Q: What does ML-r²SCAN give for Al11Se16 in R-3m?
A: The stiffness coefficient c13 is 25 GPa.

Task: estimate the ML-r²SCAN result for Zn2V3Ga in R-3m.
Answer: N(E_F) including spin-orbit coupling 0.389 per eV per atom